Estimates, from a fitted model

Columns: ML-estimated average atomic volume [Å^3]; ML-estimated Debye temperature Θ_D [kelvin]; ML-estimated shear modulus μ [GPa]; ML-estimated heat of formation [eV atom⁻¹]; ML-estimated highest phonon frequency [cm⁻¹]
LaNiB5O10 | 9.17, 710, 83, -2.75, 1400
AlFe2BiSBr8 | 29.2, 140, 7.8, -0.90, 430
Pr3Sb4Pt7 | 20.5, 200, 37.2, -0.95, 190
Ca2Rb2B10H2O19 | 11.72, 410, 25.2, -2.64, 2100
SiPdSe3 | 23.7, 180, 12.6, -0.48, 530
BHClN | 13.94, 290, 9.4, -0.91, 3500
Ba2YbIrO6 (Fm-3m) | 14.37, 350, 59, -2.59, 750
CrGe8O5 | 17.03, 300, 30.0, -0.96, 620
Ni2P3H6C2NO11 | 10.19, 460, 26.2, -1.48, 2900
KZn2C2O6F | 11.85, 420, 31.9, -1.91, 1500
Ba2NdOsO6 | 15.21, 360, 59, -2.71, 770
Mg0.65Ni0.35MoO4 | 13.45, 420, 36.9, -2.17, 960
Li4Zr4NO2F2 | 12.30, 480, 69, -2.21, 640
K1.9Rb0.1Fe2B2O7 | 13.86, 400, 27.2, -2.20, 1300
F13Hf0.04Na5Zr1.96 | 13.34, 370, 22.6, -3.58, 580
NbNiB2 | 9.72, 740, 176, -0.65, 750
CaBiO2(NO3) | 14.01, 280, 21.5, -1.45, 1300
Eu2Te4S11 | 25.2, 190, 14.7, -0.60, 410
AgH3Si5O3 (#14) | 14.94, 330, 18.1, -0.83, 2200
H6TeC2MoBr3O | 16.77, 160, 5.8, -0.43, 2900
K2TiNi2S4 | 21.0, 280, 19.8, -1.16, 430
Li2ZnGe2O6 | 11.49, 470, 42.5, -2.09, 860
Ca0.9Eu0.1Cl2 | 27.0, 270, 14.2, -2.76, 260
MgGa4Rh6 | 13.85, 360, 76, -0.70, 310